These calculated values have been blurred a little, so none is exact

approximate HSE06 gives a complex of Y replacing Hf and B replacing Si (YHf–BSi) in tetragonal hafnium orthosilicate (HfSiO₄) (I4₁/amd) a pairing energy (neutral pair from neutral constituents, positive means attraction) of 1.48 eV.
approximate HSE06 predicts that a complex of the K interstitial and Ga replacing Si (Kᵢ–Ga_Si) in low quartz (silicon dioxide) (remark: the host may rearrange around Ga_Si–K_i(-2); some electrons of Ga_Si–K_i(-2) may be the host's own; the host may rearrange around K_i(-1)) has a pairing energy (Fermi energy at the conduction band edge, positive means attraction) of 0.41 eV.
approximate HSE06 predicts that Mn on Ga's site next to O on N's site in wurtzite GaN (P63mc) has a pairing energy (Mn_Ga′ + O_N• ⇌ (Mn_Ga-O_N)×, positive means attraction) of 1.06 eV.
approximate HSE06 gives a complex of Y replacing Al and Mg replacing Al (YAl–MgAl) in alpha-aluminum oxide (R3̄c) a pairing energy (neutral pair from neutral constituents, positive means attraction) of 0.3 eV.
approximate HSE06 predicts that a complex of Ti replacing Mg and Na replacing Mg (TiMg–NaMg) in magnesia (MgO) has a pairing energy (neutral pair from neutral constituents, positive means attraction) of 5.5 eV.
approximate HSE06 predicts that a complex of the F interstitial and B replacing Ge (Fᵢ–B_Ge) in zinc-blende SiGe (F4̄3m) (ordered alloy) (remark: B_Ge–F_i(0) can rearrange into a lower defect; B_Ge–F_i can rearrange into a lower defect; F_i(+1) can rearrange into a lower defect; F_i can rearrange into a lower defect) has a pairing energy (B_Ge′ + Fᵢ• ⇌ (B_Ge-Fᵢ)×, positive means attraction) of 0.48 eV.
approximate HSE06 gives a complex of a substitutional S dopant and a substitutional Ge dopant (SC–GeC) in cubic carbon (C) (Fd3̄m) a pairing energy (Fermi energy at the valence band edge, positive means attraction) of -0.38 eV.
approximate HSE06 gives Ti on Zr's site next to Y on Zr's site in monoclinic ZrO2 (P21/c) (remark: the host may rearrange around Ti_Zr–Y_Zr(+1); the host may rearrange around Ti_Zr(+2); the host may rearrange around Y_Zr(+1)) a pairing energy (Fermi level at the host's own trapped hole's level, positive means attraction) of 0.29 eV.
approximate HSE06 predicts that a complex of a substitutional Zn dopant and a substitutional B dopant (ZnSi–BSi) in silicon (Si) has a pairing energy (B_Si′ + Zn_Si• ⇌ (B_Si-Zn_Si)×, positive means attraction) of -0.08 eV.
approximate HSE06 predicts that a complex of Y replacing Hf and Nb replacing Hf (YHf–NbHf) in m-hafnia has a pairing energy (Nb_Hf• + Y_Hf′ ⇌ (Nb_Hf-Y_Hf)×, positive means attraction) of 0.04 eV.
approximate HSE06 gives a complex of a vacant Te site and Ga replacing Cd (VTe–GaCd) in cadmium telluride (CdTe) a pairing energy (Ga_Cd• + Va_Te× ⇌ (Ga_Cd-Va_Te)•, positive means attraction) of 0.95 eV.
approximate HSE06 gives a complex of C replacing Si and C replacing N (CSi–CN) in beta-silicon nitride a pairing energy (C_N• + C_Si• + h⁺ ⇌ (C_N-C_Si)•••, positive means attraction) of 0.61 eV.
approximate HSE06 predicts that a complex of N replacing O and Al replacing Sc (NO–AlSc) in C-type scandia has a pairing energy (Fermi energy at mid-gap, positive means attraction) of 0 eV.
approximate HSE06 gives a complex of Mg replacing Si and Mg replacing Si (MgSi–MgSi) in 4H-silicon carbide (remark: Mg_Si–Mg_Si can rearrange into a lower defect) a pairing energy (neutral pair from neutral constituents, positive means attraction) of 0.05 eV.
approximate HSE06 predicts that a complex of O replacing F and La replacing Ca (OF–LaCa) in fluorite calcium fluoride (remark: the host may rearrange around La_Ca–O_F(-2); the host may rearrange around La_Ca(-2); some electrons of La_Ca(-2) may be the host's own; a lower state of La_Ca(-2) may be missing) has a pairing energy (Fermi energy at the conduction band edge, positive means attraction) of -0.02 eV.
approximate HSE06 gives B on N's site next to Mg on B's site in h-BN (P63/mmc) a pairing energy (B_N× + Mg_B× ⇌ (B_N-Mg_B)×, positive means attraction) of 3.68 eV.
approximate HSE06 predicts that Al on Ge's site next to a vacancy of O in rutile GeO2 (P42/mnm) has a pairing energy (Fermi energy at mid-gap, positive means attraction) of 0.53 eV.
approximate HSE06 gives a complex of F replacing O and F replacing O (FO–FO) in wurtzite beryllia (P6₃mc) a pairing energy (neutral pair from neutral constituents, positive means attraction) of 1.62 eV.
approximate HSE06 predicts that Y on Zr's site next to Y on Zr's site in HfZrO4 (Pc) (an ordered alloy) has a pairing energy (Y_Zr′ + Y_Zr′ ⇌ (Y_Zr-Y_Zr)′′, positive means attraction) of -0.07 eV.
approximate HSE06 predicts that a complex of Si replacing Y and N replacing O (SiY–NO) in cubic yttria (Ia3̄) has a pairing energy (N_O′ + Si_Y• ⇌ (N_O-Si_Y)×, positive means attraction) of 0.65 eV.
approximate HSE06 gives a complex of Mg replacing Al and Mg replacing Al (MgAl–MgAl) in rhombohedral perovskite LAO (remark: the host may rearrange around Mg_Al–Mg_Al(0)) a pairing energy (neutral pair from neutral constituents, positive means attraction) of 0.92 eV.
approximate HSE06 predicts that Zn on In's site next to a vacancy of In in zinc-blende InP (F-43m) (remark: Zn_In–v_In can rearrange into a lower defect; v_In can rearrange into a lower defect) has a pairing energy (Zn_In′ + Va_In′′ ⇌ (Zn_In-Va_In)′′′, positive means attraction) of -0.12 eV.
approximate HSE06 gives Sb on Sn's site next to a vacancy of Sn in rutile SnO2 (P42/mnm) (remark: Sb_Sn–v_Sn can rearrange into a lower defect; v_Sn can rearrange into a lower defect) a pairing energy (Sb_Sn• + Va_Sn′′′ ⇌ (Sb_Sn-Va_Sn)′′, positive means attraction) of 1.72 eV.
approximate HSE06 predicts that a complex of a vacant In site and Sn replacing In (VIn–SnIn) in bixbyite indium(III) oxide (remark: the host may rearrange around Sn_In–v_In(+1)) has a pairing energy (Fermi energy at mid-gap, positive means attraction) of -0.14 eV.
approximate HSE06 gives a complex of Te replacing P and Si replacing Ga (TeP–SiGa) in gallium(III) phosphide (GaP) a pairing energy (Si_Ga• + Te_P• + 2 e⁻ ⇌ (Si_Ga-Te_P)×, positive means attraction) of 1.39 eV.
approximate HSE06 predicts that a complex of Ga replacing Al and Ca replacing Al (GaAl–CaAl) in aluminum nitride (AlN) has a pairing energy (Fermi energy at the conduction band edge, positive means attraction) of -0.06 eV.
approximate HSE06 predicts that a complex of Y replacing La and Y replacing La (YLa–YLa) in A-lanthana has a pairing energy (Y_La× + Y_La× ⇌ (Y_La-Y_La)×, positive means attraction) of 0.09 eV.
approximate HSE06 gives a complex of S replacing O and Mg replacing Zn (SO–MgZn) in zinc(II) oxide (ZnO) (remark: the host may rearrange around S_O(+2)) a pairing energy (Fermi energy at the valence band edge, positive means attraction) of 0.04 eV.
approximate HSE06 gives a complex of the F interstitial and a substitutional Si dopant (Fᵢ–Si_Ge) in germanium (Ge) a pairing energy (Fermi energy at mid-gap, positive means attraction) of -0.07 eV.
approximate HSE06 gives a complex of the H interstitial and the H interstitial (Hᵢ–Hᵢ) in monoclinic IGZO (InGaZnO₄) (P2/m) (ordered alloy) a pairing energy (Hᵢ• + Hᵢ• ⇌ (Hᵢ-Hᵢ)••, positive means attraction) of -0.03 eV.